Estimated by a model fitted to DFT

rutile SnO2, Mo on Sn's site next to N on O's site / ML-HSE06 (remark: shallow levels aren't counted) / +7/+6 charge-state transition energy above the VBM: 0.11 eV
α-quartz SiO2 (P3221), Li_Si substitutional defect in the first coordination shell of a single K interstitial / ML-estimated HSE06 / energy lowering upon pairing, Li_Si(-3) + K_i(+1) → Li_Si–K_i(-2): 3.51 eV
monoclinic HfO2 (P21/c), substitutional Li on the Hf sublattice paired with an extra, interstitial Na atom / surrogate HSE06 (remark: shallow levels aren't counted) / thermodynamic charge transition level (+1/0) from the valence band: 0.72 eV
β-Ga2O3, V_Ga defect directly beside a vacant Ga site / surrogate HSE06 (remark: shallow levels aren't counted) / charge transition level (-5/-6) below the conduction band minimum: 1.21 eV
bixbyite In2O3 (Ia-3), Nb on In's site next to Si on In's site / estimated HSE06 / binding energy (positive if they attract) (Nb_In(+2) + Si_In(+1) → Nb_In–Si_In(+3)): -0.08 eV
InGaZnO4 (P2/m), B on Ga's site next to a vacancy of In, an ordered alloy / surrogate HSE06 (remark: shallow levels aren't counted) / -2/-3 thermodynamic level (from VBM): 1.6 eV
α-Al2O3, complex of La at an Al site and an extra, interstitial Cl atom / ML-estimated HSE06 / binding energy associated with La_Al(0) + Cl_i(+1) → La_Al–Cl_i(+1): 0.7 eV
β-Si3N4, Br substituting for N next to interstitial O / surrogate HSE06 / pair binding energy (Br_N(+2) + O_i(-2) → Br_N–O_i(0)): 3.6 eV